Surrogate-model predictions for known or invented materials (not calculations):

formula  symmetry  functional  remark  maximum zone-center phonon frequency (no LO-TO splitting) [cm-1]
KSm₂CuO₄  Cmcm  ML-r2SCAN meta-GGA  without LO-TO splitting  644